# ML estimates for known or invented materials (not first-principles results)

* Hf4Ta2AlIrC4 in #25: ML-r²SCAN plasma frequency 3.3 eV
* La2NiCu4Y3 in #115: ML-r²SCAN plasma frequency 3.2 eV
* PdIn2Ga3 in #194: ML-r²SCAN plasma frequency 6.7 eV
* Ho5ZnTe4 in #87: ML-r2SCAN+rVV10 plasma frequency 2.6 eV
* PdIr14Al in I4/m: ML-r²SCAN plasma frequency 4.9 eV
* AuSc4TiSe8 in #216: ML-r²SCAN plasma frequency 1.0 eV
* Y3Ga3Zn in Cmcm: ML-r²SCAN plasma frequency 2.7 eV
* Tb4C2N in #12: ML-r²SCAN plasma frequency 2.1 eV
* Y3BiTe2 in #71: ML-r²SCAN plasma frequency 4.6 eV
* Bi3MgO7 in #62: ML-r2SCAN+U plasma frequency 1.3 eV
* WMo4 in #166: ML-r2SCAN, from the Fermi surface mean plasma frequency 7.8 eV
* Li2InGaCu in #166: ML-r²SCAN plasma frequency 6.6 eV
* SrZnAl in #44: ML-r²SCAN plasma frequency 3.4 eV
* Y2CuAu6Sn in #12: ML-r²SCAN plasma frequency 4.2 eV
* ScCu2Fe2Al2 in C2/m: ML-r²SCAN plasma frequency 3.5 eV
* BaCuIn6 in #123: ML-r²SCAN plasma frequency 4.8 eV
* HfTi2Ir3 in #143: ML-r²SCAN plasma frequency 2.5 eV
* Ti4Ta2N5 in C2/m: ML-r²SCAN plasma frequency 3.9 eV
* Y3Au4 in I4132: ML-r²SCAN plasma frequency 2.6 eV
* MgGe in #65: ML-r2SCAN, from the Fermi surface mean plasma frequency 6.3 eV
* YPdZnGe2 in #119: ML-r2SCAN, from the Fermi surface mean plasma frequency 4.4 eV
* MgLaPdGe2 in #12: ML-r²SCAN plasma frequency 3.2 eV
* Zr2Fe16Co3Si13 in #191: ML-r²SCAN plasma frequency 1.6 eV
* Ti2Mo in #139: ML-r²SCAN plasma frequency 4.7 eV
* Y2GeAl2 in C2/m: ML-r²SCAN plasma frequency 2.7 eV
* ZnGa5 in #12: ML-r²SCAN plasma frequency 9.9 eV
* Nb6ReMoOs2 in #8: ML-r²SCAN plasma frequency 4.9 eV
* Ca2IrZn in Amm2: ML-r²SCAN plasma frequency 3.6 eV
* Ta8Au in C2/m: ML-r²SCAN plasma frequency 4.4 eV
* Nb2Se3S in P-6m2: ML-r2SCAN+rVV10 plasma frequency 1.5 eV
* Rh9CuZn2 in #123: ML-r²SCAN plasma frequency 4.9 eV
* SrZrPd2Ge2 in #164: ML-r²SCAN plasma frequency 3.9 eV